{"compound": "a-As₁₁Sb₂₀Se₆₉", "method": "ML-r2SCAN+D3", "remark": "a learned potential made the glass", "estimated gap without tail states [eV]": 1.20}
{"compound": "AgAu4In", "space_group": "Cmmm", "system": "(151) surface", "method": "ML-DFT-r2SCAN", "surface energy [J/m2]": 0.80}
{"compound": "SrZnWF₇", "space_group": "P2₁/c", "method": "ML-r2SCAN+U", "electron effective mass [m_e]": 0.56}
{"compound": "BaSrBiInO₆", "space_group": "C2/c", "method": "ML-DFT-r2SCAN", "static dielectric constant": 20.1}
{"compound": "LaCr₂C₂", "space_group": "R3̄m", "method": "ML-DFT (LDA)", "shear modulus [GPa]": 75}
{"compound": "a-(Al₂O₃)₀.₃₄₂(La₂O₃)₀.₁₉₂(SiO₂)₀.₃₃₃(Ta₂O₅)₀.₁₃₃", "method": "an ML model of a learned potential", "density [g/cm³]": 4.66}
{"compound": "amorphous B34Si34Al32 oxynitride with 16% N", "method": "ML-r2SCAN+rVV10", "remark": "a learned potential made the glass", "density [g/cm³]": 2.41}
{"compound": "C₈H₂₄Cl₂N₄", "space_group": "P2₁/c", "method": "ML-r2SCAN+rVV10", "estimated band gap [eV]": 5.85}